Estimated by a model fitted to DFT

## RuB2(110) grown on CsO(011)
surrogate r²SCAN+rVV10 results
remark: this method failed a lab check: work of separation
ideal work of separation (W_sep): 0.7 J/m^2

## ruthenium diboride-type OsB2(110)–Pt(001) interface
surrogate r²SCAN+rVV10 results
remark: this method has passed no lab check, and failed one on pairs that react
separation work: 4.46 J/m^2

## Zn(0001) grown on tetragonal BaTiO3(210)
surrogate r²SCAN+rVV10 results
remark: this method failed a lab check: work of separation
ideal work of separation (W_sep): 0.96 J/m^2

## PbSe(100) grown on GeS(100)
surrogate r²SCAN+rVV10 results
ideal work of separation (W_sep): 0.42 J/m^2

## NiSb2(010) grown on BaNb2O6(010)
surrogate r²SCAN+rVV10 results
remark: this method failed a lab check: work of separation
ideal work of separation (W_sep): 0.59 J/m^2

## Ta3B2(100) grown on TaB(010)
surrogate r²SCAN+rVV10 results
ideal work of separation (W_sep): 6.58 J/m^2

## Fm-3m Cu(110) on I4/m Ti5Te4(100)
surrogate r²SCAN+rVV10 results
ideal work of separation (W_sep): 0.97 J/m^2

## TiO2(100) [P42/mnm] grown on NaHF2(01-12)
surrogate r²SCAN+rVV10 results
ideal work of separation (W_sep): 0.5 J/m^2

## NdCd(100) grown on GaSb(100)
surrogate r²SCAN+rVV10 results
remark: this method failed a lab check: work of separation
ideal work of separation (W_sep): 2.55 J/m^2

## Zr5Te4(110) grown on Ta3N5(001)
surrogate r²SCAN+rVV10 results
remark: this method failed a lab check: work of separation
ideal work of separation (W_sep): 1.56 J/m^2

## P-3m1 Ta2C(01-11) on Fd-3m Ge(100)
surrogate r²SCAN+rVV10 results
remark: this method failed a lab check: work of separation
ideal work of separation (W_sep): 2.38 J/m^2

## TiGa3(101) grown on YB12(111)
surrogate r²SCAN+rVV10 results
ideal work of separation (W_sep): 4.01 J/m^2